Machine-learning estimates, not calculations

- tetragonal V5Si3 (101) on cubic MgPd (111): estimated r2SCAN+rVV10 work of separation 3.08 J/m²
- C15 PrMg2 (111) on cubic TiC (100): estimated r2SCAN+rVV10 work of separation 2.12 J/m²
- P21/m HfTe3(001) on Pnma YCuS2(100): estimated r2SCAN+rVV10 (remark: this method failed a lab check: work of separation) work of separation 0.28 J/m²
- cubic TaIr3 (111) on α-Cr2O3 (01-12): estimated r2SCAN+rVV10 (remark: this method failed a lab check: work of separation) work of separation 2.71 J/m²
- CuAu (101)–HfGeO4 (112) (scheelite structure) interface: estimated r2SCAN+rVV10 (remark: this method failed a lab check: a work of adhesion's change between two substrates) work of separation 1.16 J/m²
- tetragonal PdHg (101) on cubic BaSe (100): estimated r2SCAN+rVV10 (remark: this method failed a lab check: work of separation) work of separation 0.72 J/m²
- cubic PmPo (100) on fcc Al (100): estimated r2SCAN+rVV10 work of separation 1.24 J/m²
- Fm-3m YP(100) on Pm-3m NbRh3(100): estimated r2SCAN+rVV10 work of separation 3.6 J/m²
- P63/mmc Ti3Al(0001) on P42/mnm MoO2(101): estimated r2SCAN+rVV10 work of separation 4.38 J/m²
- trigonal CaI2 (0001) on zinc-blende ZnTe (111)A: estimated r2SCAN+rVV10 work of separation 0.16 J/m²
- α-CdP2 (100) on orthorhombic AlGaN2 (100) [wurtzite (11-20)]: estimated r2SCAN+rVV10 work of separation 1.02 J/m²
- CsCl-type PrHg (110) on cubic Ge (111): estimated r2SCAN+rVV10 (remark: this method failed a lab check: work of separation) work of separation 1.91 J/m²